These notes report only estimates from a machine-learned model of what the named methods would give, not calculations or measurements. Some random noise has been added.

Evaluating the impurity-modified work of separation for Mg(0001) deposited over C at a coverage of 1.14 ML on anti-rutile-type Ti2N(111) (remark: not checked against measurements) with ML-predicted r2SCAN gives 1.9 J/m².
Note that the ML-predicted HSE06 attachment energy (one extra neutral interstitial joining a neutral cluster, positive if bound) for Zn at an interstitial site added to the Se4V complex in Si (Fd-3m) is 0.50 eV.
System: the Al_i defect at the interface of Hf5Ge3 on Si(111) (remark: an idealized interface); functional: ML-predicted r2SCAN; segregation energy per dopant atom: -2.5 eV.
ML-predicted HSE06 | a defect pair in Si with a single Cr interstitial next to a substitutional Li atom | association energy (energy released on pairing, with all species neutral) | 2.5 eV
We report the ML-predicted r2SCAN relaxed film-substrate work of separation for the In(101)-on-rock salt-type LiF(110) interface carrying 3/4 ML of C (remark: not checked against measurements) as 0.35 J/m2.
Method: ML-predicted r2SCAN; property: best-site segregation energy (interface minus semiconductor interior); structure: an extra Pd atom between lattice sites in the interfacial region of ScPd2Ga (relaxed from COD 1523491)/Ge(001) (remark: an idealized interface); value: -2.5 eV.
Estimated work of separation for the Ag(001)/rock salt-type HfC(001) stack with 7.5e14 atoms/cm² of F between the layers (remark: not checked against measurements) (ML-predicted r2SCAN): about 0.8 J/m2.
